Estimates from a network trained on simulations for materials that may not exist (not first-principles results)

We ran ML-r2SCAN meta-GGA on triclinic Al₂Sr₂Sb₂S₅O₅ [P1̄, #2] and found that its total infrared intensity is 9330 km/mol. We ran ML-r2SCAN meta-GGA on BaLu2ZnS5 [I4/mcm] and found that its total infrared intensity is 3911 km/mol. When rhombohedral MnMgNa₃O₆ [R3̄c, #167] is calculated with ML-r²SCAN+U and HSE06, the total infrared intensity is 7238 km/mol. When monoclinic BaZrAs₂O₈ [C2/m, #12] is calculated with ML-r2SCAN meta-GGA, the total infrared intensity is 9725 km/mol.